Calculated results with some random noise added

crystal & space group & system & theory & remark & result \\
\hline
C & Fd-3m & S on C's site next to a vacancy of C & approximate HSE06 & - & transition level above valence band (-1/-2) 4.41 eV \\
zincite (zinc(II) oxide) & - & sulfur–nitrogen defect pair (SO–NO) & approximate HSE06 & N_O–S_O can rearrange into a lower defect & transition level above valence band (+3/+2) 0.29 eV \\
4H-silicon carbide & P63mc, No. 186 & oxygen–magnesium defect pair (OC–MgSi) & approximate HSE06 & - & transition level above valence band (+1/0) 0.13 eV \\
hafnium orthosilicate (HfSiO4) & I41/amd, No. 141 & fluorine–boron defect pair (FO–BSi) & approximate HSE06 & - & transition level above valence band (0/-2) 6.44 eV \\
rutile TiO2 & P42/mnm & Mg on Ti's site & approximate HSE06 & sensitive to the host's soft mode & transition level above valence band (0/-2) 0.7 eV \\
HfZrO4 & Pc & Ti on Hf's site next to Y on Hf's site, an ordered alloy & approximate HSE06 & - & transition level above valence band (-2/-3) 4.77 eV \\
monoclinic ZrO2 & P21/c & F on O's site next to F on O's site & approximate HSE06 & - & transition level above valence band (+2/+1) 4.67 eV \\
ZnTe & F-43m & P on Te's site next to interstitial H & approximate HSE06 & - & transition level above valence band (0/-2) 2.89 eV \\
IGZO (InGaZnO4) & P2/m, No. 10 & nitrogen–magnesium defect pair (NO–MgZn), an ordered alloy & approximate HSE06 & - & transition level above valence band (0/-1) 2.15 eV \\
MgO & Fm-3m & Na on Mg's site & approximate HSE06 & - & transition level above valence band (0/-1) 0.21 eV \\
wurtzite aluminum nitride & - & titanium-for-aluminum substitution (TiAl) & approximate HSE06 & - & transition level above valence band (0/-1) 4.87 eV \\
α-quartz germania & - & yttrium–silicon defect pair (YGe–SiGe) & approximate HSE06 & Si_Ge–Y_Ge can rearrange into a lower defect; the host may rearrange around Si_Ge–Y_Ge(+1) & transition level above valence band (+1/0) 1.11 eV \\
hexagonal gallium(III) nitride & - & indium–fluorine defect pair (InGa–FN) & approximate HSE06 & - & transition level above valence band (+2/0) 2.2 eV \\
beta-Si3N4 & P63/m & C on N's site next to Ge on Si's site & approximate HSE06 & - & transition level above valence band (0/-1) 1.24 eV \\
alpha-aluminum oxide & - & fluorine–carbon defect pair (FO–CO) & approximate HSE06 & C_O–F_O(+5) may not be converged; C_O–F_O(+4) may not be converged; the host may rearrange around C_O–F_O(+5) & transition level above valence band (+5/+4) 1.75 eV \\
hexagonal boron nitride & - & hydrogen–nitrogen defect pair (H_{i}–N_{B}) & approximate HSE06 & - & transition level above valence band (+1/0) 2.5 eV \\
α-quartz silicon dioxide & - & magnesium–germanium defect pair (MgSi–GeSi) & approximate HSE06 & - & transition level above valence band (-1/-2) 2.92 eV \\
tetragonal stannous oxide & - & vacancy–fluorine defect pair (VO–FO) & approximate HSE06 & - & transition level above valence band (+3/+1) 0.06 eV \\
monoclinic gallium(III) oxide & - & silicon–nitrogen defect pair (SiGa–NO) & approximate HSE06 & the host may rearrange around N_O–Si_Ga(+6); N_O–Si_Ga(+6) may not be converged; N_O–Si_Ga(+5) is lower with its parts further apart; N_O–Si_Ga(+5) has rearranged away from the named sites; the host may rearrange around N_O–Si_Ga(+5); N_O–Si_Ga(+5) may not be converged & transition level above valence band (+6/+5) 0.55 eV \\
HfO2 & Pca21 & N on O's site & approximate HSE06 & - & transition level above valence band (0/-1) 1.7 eV \\
2H-WSe2 & P63/mmc & N on Se's site next to O on Se's site & approximate HSE06 & - & transition level above valence band (0/-1) 0.19 eV \\
cubic Y2O3 & Ia-3 & Ca on Y's site next to F on O's site & approximate HSE06 & a level of Ca_Y–F_O(-1) may be missing & transition level above valence band (0/-1) 5.2 eV \\
rhombohedral perovskite LAO & - & vacancy–silicon defect pair (VAl–SiAl) & approximate HSE06 & the host may rearrange around Si_Al–v_Al(+2); the host may rearrange around Si_Al–v_Al(+1) & transition level above valence band (+2/+1) 0.63 eV \\
zinc-blende indium(III) phosphide & F-43m, No. 216 & phosphorus–carbon defect pair (PIn–CP) & approximate HSE06 & - & transition level above valence band (+1/0) 1.4 eV \\